ML-HSE gives strontium neodymium telluride (SrNd3Te4) (space group R-3m, No. 166) (remark: 4f levels left out) an estimated band gap Eg of 0.00 eV.

ML-HSE predicts that ScMn3Re2Bi6O18 (space group C2/c) has an estimated band gap Eg of 1.26 eV.

ML-HSE predicts that Ta3Te3Se8 (space group P63mc, No. 186) has an estimated band gap Eg of 0.00 eV.

ML-HSE predicts that BIn4As5 (space group P21) has an estimated band gap Eg of 0.73 eV.

ML-HSE gives Sr2AtClF2 (space group P4mm, No. 99) an estimated band gap Eg of 4.84 eV.

ML-HSE gives cesium zinc tin sulfide (Cs2ZnSnS4) (space group Fddd, No. 70) an estimated band gap Eg of 3.59 eV.

ML-HSE gives calcium mercury fluoride (Ca2HgF6) (space group P-31m, No. 162) an estimated band gap Eg of 5.12 eV.

ML-HSE06+D3 gives Ti6BiSb (space group Amm2) an estimated band gap Eg of 0.00 eV.